Estimated by a model fitted to DFT

1. theta-Al2O3, vacancy–manganese complex (V_O–Mn_i): ML-estimated HSE06 (remark: shallow levels aren't counted) transition level above valence band (+1/0) 4.62 eV
2. baddeleyite (ZrO2), indium–iron complex (In_Zr–Fe_i): surrogate HSE06 (remark: shallow levels aren't counted) transition level above valence band (-2/-3) 5.16 eV
3. 4H-SiC, indium–vacancy complex (In_C–V_C): ML-estimated HSE06 binding energy (positive if they attract) (In_C(-1) + v_C(-1) → In_C–v_C(-2)) 1.96 eV
4. monoclinic HfO2 in P21/c, No. 14, pair made of a magnesium-for-hafnium substitution and a vanadium interstitial defect: ML-estimated HSE06 binding energy (positive if they attract) (Mg_Hf(0) + vanadium_i(+3) → Mg_Hf–vanadium_i(+3)) 0.88 eV
5. α-quartz SiO2, antimony–potassium complex (Sb_Si–K_i): estimated HSE06 binding energy (positive if they attract) (Fermi level at mid-gap) -0.04 eV
6. Si-I, vacancy–iron complex (V_Si–Fe_i): estimated HSE06 binding energy (positive if they attract) (between neutral defects) 2.13 eV
7. beta-Si3N4 in P63/m, No. 176, sodium–silicon complex (Na_Si–Si_N): ML-estimated HSE06 (remark: shallow levels aren't counted) transition level above valence band (-1/-2) 3.47 eV
8. beta-Ga2O3 in C2/m, No. 12, pair made of a chlorine interstitial defect and a vanadium interstitial defect: ML-HSE06 (remark: shallow levels aren't counted) transition level above valence band (+4/+3) 1.48 eV